Surrogate-model predictions

Fm-3m HoN (100)/Fd-3m C (110) / ML-predicted r2SCAN+rVV10 / work of separation per unit area: 1.8 J/m2
Fm-3m Ni (111)/P-6m2 GaSe (0001) / ML-predicted r2SCAN+rVV10 (remark: this method failed a lab check: work of separation) / work of separation per unit area: 0.9 J/m2
Fm-3m HoS (100)/R3m BaTiO3 (11-20) / ML-predicted r2SCAN+rVV10 (remark: this method failed a lab check: work of separation) / work of separation per unit area: 1.6 J/m2
Fm-3m Pd (100)/R-3m NaHoS2 (10-14) / ML-predicted r2SCAN+rVV10 (remark: this method failed a lab check: work of separation) / work of separation per unit area: 1.7 J/m2
Fm-3m Pt(111) on Pnma Fe3C(010) / ML-predicted r2SCAN+rVV10 / work of separation per unit area: 5.4 J/m2
P212121 ZnO2H2 (101)/P3121 BeF2 (10-10) / ML-predicted r2SCAN+rVV10 / work of separation per unit area: 1.3 J/m2
Pnnm In4Se3(010) on I41/a BaWO4(001) / ML-predicted r2SCAN+rVV10 / work of separation per unit area: 0.2 J/m2
Pnma Co2Si (001)/C2/c Nb2O5 (100) / ML-predicted r2SCAN+rVV10 (remark: this method failed a lab check: work of separation) / work of separation per unit area: 1.5 J/m2
P6/mmm BaAg5 (10-10)/P63/mmc V2AlC (10-10) / ML-predicted r2SCAN+rVV10 / work of separation per unit area: 1.6 J/m2
Im-3m W(110) on Fm-3m K2S(110) / ML-predicted r2SCAN+rVV10 (remark: this method failed a lab check: work of separation) / work of separation per unit area: 1.1 J/m2
Pm-3m SrTl (111)/P6/mmm NbB2 (0001) / ML-predicted r2SCAN+rVV10 / work of separation per unit area: 2.5 J/m2
Ama2 Sr2SnS4 (010)/Fm-3m KI (110) / ML-predicted r2SCAN+rVV10 / work of separation per unit area: 0.4 J/m2
Fm-3m GeTe(110) on P4/nmm LaOF(001) / ML-predicted r2SCAN+rVV10 / work of separation per unit area: 0.4 J/m2
Fm-3m Pd (100)/I4/mmm Sr4As2O (001) / ML-predicted r2SCAN+rVV10 (remark: this method failed a lab check: work of separation) / work of separation per unit area: 1.9 J/m2
P42/mnm TaO2 (110)/P63mc CuI (11-20) / ML-predicted r2SCAN+rVV10 (remark: this method failed a lab check: work of separation) / work of separation per unit area: 0.5 J/m2
Pm-3n Nb3Ge(110) on I4/mmm VNi3(001) / ML-predicted r2SCAN+rVV10 / work of separation per unit area: 4.5 J/m2